These calculated values have been blurred a little, so none is exact

approximate r2SCAN gives the -2 state of Ge_C–V_C pair in C (Fd-3m) (diamond-cubic) a diffusion barrier (in all three dimensions) of 8.65 eV.
approximate r2SCAN predicts that interstitial Br atoms in the +1 charge state in anatase TiO2 has a rate-limiting migration barrier (in all three dimensions) of 1.48 eV.
approximate r2SCAN gives Cu atom at an interstitial site with charge +2 in CaF2 (Fm-3m) (fluorite-type, unpaired electrons: 1) a migration barrier (in all three dimensions) of 2.35 eV.
approximate r2SCAN predicts that In(i) carrying total charge +3 in HfO2 (monoclinic) has a kinetic barrier to long-range diffusion (within the (-1 0 2) plane) of 2.46 eV.
approximate HSE06 gives Cl_O + V_O complex [+3] in GeO2 (rutile) (remark: The guest and the vacancy have formal charges of one sign, so they may repel, and be kept together only by the definition) a migration energy (in all three dimensions) of 1.86 eV.
approximate r2SCAN predicts that Au-site Ta with an adjacent Au vacancy in Au (fcc) has a migration barrier (in all three dimensions) of 1.77 eV.
approximate r2SCAN gives the -1 state of Ge-site In with an adjacent Ge vacancy in Ge (Fd-3m) (diamond-cubic) (remark: At the lowest form or the saddle a carrier is only weakly bound, and spreads over much of the supercell) a hopping barrier for long-range diffusion (in all three dimensions) of 1.64 eV.
approximate HSE06 gives Ge atom at an interstitial site, q = +4 in La2O3 (hexagonal) (remark: The lowest form's or the saddle's largest moves, in the smaller cell and then in HSE06, add up to over 0.8 Å, so HSE06's value is less sure) a migration barrier (within the (0 0 1) plane) of 1.39 eV.